crystalline NbRe gate electrode on amorphous Al2O3, interfacial oxygen 2 nm⁻² by ML-r²SCAN (remark: a learned potential made the glass; this method failed a lab check) -> WF_eff 4.23 eV
crystalline CuIr gate electrode on amorphous HfO2, interfacial oxygen 7 nm⁻² by ML-r²SCAN (remark: a learned potential made the glass) -> ideal work of separation with unrelaxed surfaces 1.96 J/m2
Ni5Ag in Cmmm by ML-GGA-PBEsol -> ρ(300 K) 3.58 μΩ-cm
In0.375Ga0.625As/In0.875Al0.125As on GaAs(001) by ML-HSE06 with spin–orbit coupling (remark: this method failed a lab check) -> Ev(In0.375Ga0.625As) - Ev(In0.875Al0.125As) -0.08 eV
In4AlN5 in P21, Cr on In's site, in the growth that favours it most by ML-r2SCAN+rVV10 with HSE06 band edges (remark: further charges may be stable) -> defect formation enthalpy with the Fermi energy at midgap 0.42 eV
ZrCd7 in Fm-3m, (211) facet by ML-r²SCAN -> work function Φ 3.93 eV
Au(110)/single-layer MoSSe (S side down) contact by ML-r2SCAN+rVV10 -> work of separation without relaxation 0.83 J/m2
ordered InAs0.25P0.75 in Pmn2_1, native phosphorus interstitial by ML-HSE (remark: further charges may be stable) -> transition level ε(1+/0) measured from the VBM 0.77 eV
amorphous Si96Al4 oxynitride with 29% N by ML-r²SCAN (remark: a learned potential made the glass) -> predicted band gap including tail states 3.84 eV
CuAg in R-3m, (11-20) facet by ML-r2SCAN+rVV10 -> work function Φ 4.52 eV
La3Mg2Cu4 in C2/m, neutral copper vacancy defect, Cu-rich by ML-r²SCAN -> E_f 0.52 eV
RhIn6Bi2 in P-62m by ML-r2SCAN+rVV10 -> compression modulus 59 GPa
YHfAs2 in P4/mmm by ML-GGA-PBEsol -> ρ(300 K) 20.1 μΩ-cm
Sr3RuO6 in R-3 by ML-r²SCAN (remark: without LO-TO splitting) -> maximum zone-center phonon frequency (no LO-TO splitting) 683 1/cm
NaSbO3/LaAl0.75Y0.25O3 on NdGaO3(001) by an ML model of a dielectric-dependent hybrid with spin–orbit coupling (remark: this method failed a lab check) -> Ec(LaAl0.75Y0.25O3) - Ec(NaSbO3) 3.47 eV
tetragonal ZnF2(101)/antifluorite Rh2P(110) interface by ML-r2SCAN+rVV10 (remark: this method failed a lab check) -> work of separation 1.00 J/m2
CaZnP2O6 in P4/n, (001) facet, from the bulk band edges by ML-r²SCAN -> ionization potential (IP) 6.98 eV
Mg3Al3N5 in P-1, neutral nitrogen vacancy defect, N-rich by ML-r²SCAN -> E_f 4.59 eV
Hf2Y4Ru5Ge2 in I4/mmm, (001) facet by an ML model of the study of adsorption in HSE06 (starting from r2SCAN+rVV10's structures) -> HSE06 ΔE_ads(O) -1.25 eV
Ba3CaSb2O9 in Pc by ML-r²SCAN -> formation enthalpy -2.58 eV/atom
amorphous Sb17Ge29S54 by ML-r2SCAN+rVV10 (remark: a learned potential made the glass) -> mass density 3.73 g cm⁻³
Mn4SbSe8 in R-3m, neutral manganese vacancy defect, Mn-rich by ML-r²SCAN -> E_f 2.18 eV
Pd(001) bonded to Zr-terminated Zr2SnC(0001) (211 MAX type) by ML-r2SCAN+rVV10 (remark: this method failed a lab check) -> work of separation 5.51 J/m2
BaRhAuP in P4/nmm by ML-r²SCAN -> shear modulus 28.7 GPa